Estimates for ideal, clean interfaces

When a MgPd(110)/CuS(0001) stack is calculated with ML-r2SCAN+rVV10, the work of separation is 1.8 J/m².
When a TaN(112̄0) [P6̄m2]/NbRu(110) stack is calculated with ML-r2SCAN+rVV10, the work of separation is 4.4 J/m².
When R-3m CuGaO2(01-12) on P-1 Nb2Se9(010) is calculated with ML-r2SCAN+rVV10, the work of separation is 0.63 J/m².
We ran ML-r2SCAN+rVV10 on Y(0001) on top of Ni₂Si(100) (remark: this method has passed no lab check, and failed one on pairs that react) and found that its work of separation is 3.62 J/m².
We ran ML-r2SCAN+rVV10 on a CaO₂H₂(0001)/K₂PdCl₆(111) stack and found that its work of separation is 0.4 J/m².
When a CuAl₂(101)/KLuS₂(101̄4) stack is calculated with ML-r2SCAN+rVV10 (remark: this method failed a lab check: work of separation), the work of separation is 0.66 J/m².
We ran ML-r2SCAN+rVV10 on a HgCdO₂(010)/InSb(110) stack and found that its work of separation is 0.85 J/m².
We ran ML-r2SCAN+rVV10 on a Cu(100)/KLuS₂(0001) stack (remark: this method failed a lab check: work of separation) and found that its work of separation is 0.41 J/m².